a-As27Sb12Te61 (at.%)
functional: ML-r²SCAN
remark: a learned potential made the glass
static dielectric constant: 32.4

a-(SnO2)0.901(Al2O3)0.099
functional: ML-r²SCAN
remark: a learned potential made the glass
static dielectric constant: 13.8

a-(Ga2O3)0.42(In2O3)0.261(SnO2)0.168(ZnO)0.151
functional: ML-r²SCAN
remark: a learned potential made the glass
static dielectric constant: 13.6

amorphous Si41Nb36Pd23 oxide
functional: ML-r²SCAN
remark: a learned potential made the glass
static dielectric constant: 10.4

amorphous As13Se58Te29
functional: ML-r²SCAN
remark: a learned potential made the glass
static dielectric constant: 18.2

amorphous Ge21Ga33S46
functional: ML-r²SCAN
remark: a learned potential made the glass
static dielectric constant: 14.2

a-Sn28As50Se22 (at.%)
functional: ML-r²SCAN
remark: a learned potential made the glass
static dielectric constant: 26.6

amorphous Hf54Ba26Al20 oxide
functional: ML-r²SCAN
remark: a learned potential made the glass
static dielectric constant: 14.8

a-(ZnO)0.53(SiO2)0.365(B2O3)0.105
functional: ML-r²SCAN
remark: a learned potential made the glass
static dielectric constant: 7.46

a-(Al2O3)0.522(La2O3)0.177(HfO2)0.23(P2O5)0.071
functional: ML-r²SCAN
remark: a learned potential made the glass
static dielectric constant: 12.5

a-(Al2O3)0.318(MgO)0.485(P2O5)0.197
functional: ML-r²SCAN
remark: a learned potential made the glass
static dielectric constant: 7.11

a-Ge51As11Se38 (at.%)
functional: ML-r²SCAN
remark: a learned potential made the glass
static dielectric constant: 20.4

amorphous Se63Si33Ga4 oxide
functional: ML-r²SCAN
remark: a learned potential made the glass
static dielectric constant: 7.00

a-(In2O3)0.379(SiO2)0.372(SnO2)0.248
functional: ML-r²SCAN
remark: a learned potential made the glass
static dielectric constant: 12.2

a-Sb16Te33S51 (at.%)
functional: ML-r²SCAN
remark: a learned potential made the glass
static dielectric constant: 23.4

a-(ZrO2)0.718(Bi2O3)0.282
functional: ML-r²SCAN
remark: a learned potential made the glass
static dielectric constant: 25.5

a-H39Si28C18B15 (ρ = 2.296 g/cm³)
functional: ML-r²SCAN
remark: a learned potential made the glass
static dielectric constant: 10.7

a-Ge15As27Se58 (at.%)
functional: ML-r²SCAN
remark: a learned potential made the glass
static dielectric constant: 9.7

a-Si0.78Al0.22O0.849N0.694
functional: ML-r²SCAN
remark: a learned potential made the glass
static dielectric constant: 6.86

a-Ge28Si42Te30 (at.%)
functional: ML-r²SCAN
remark: a learned potential made the glass
static dielectric constant: 17.3

amorphous Cu93Al7 oxide
functional: ML-r²SCAN
remark: a learned potential made the glass
static dielectric constant: 13.2

a-(Ta2O5)0.493(BaO)0.507
functional: ML-r²SCAN
remark: a learned potential made the glass
static dielectric constant: 15.2

a-Al46Si27As27 (at.%)
functional: ML-r²SCAN
remark: a learned potential made the glass
static dielectric constant: 13.7

amorphous In82Ni18 oxide
functional: ML-r²SCAN
remark: a learned potential made the glass
static dielectric constant: 15.9

a-Zr31N35O7H27 (at.%, ρ = 2.348 g/cm³)
functional: ML-r²SCAN
remark: a learned potential made the glass
static dielectric constant: 20.2

a-Si0.46B0.39Hf0.15O0.588N0.812
functional: ML-r²SCAN
remark: a learned potential made the glass
static dielectric constant: 7.8

a-(MgO)0.42(HfO2)0.37(ZrO2)0.21
functional: ML-r²SCAN
remark: a learned potential made the glass
static dielectric constant: 17.5

amorphous B54Zn18Al18Ca10 oxide
functional: ML-r²SCAN
remark: a learned potential made the glass
static dielectric constant: 6.92

a-Ge12As46Sb8Te34 (at.%)
functional: ML-r²SCAN
remark: a learned potential made the glass
static dielectric constant: 23.1

a-In16Mo15Sb14Se55 (at.%)
functional: ML-r²SCAN
remark: a learned potential made the glass
static dielectric constant: 23.1

a-Ga21Si47B12N20 (at.%, ρ = 2.261 g/cm³)
functional: ML-r²SCAN
remark: a learned potential made the glass
static dielectric constant: 16.0

a-(In2O3)0.391(SnO2)0.496(B2O3)0.113
functional: ML-r²SCAN
remark: a learned potential made the glass
static dielectric constant: 14.4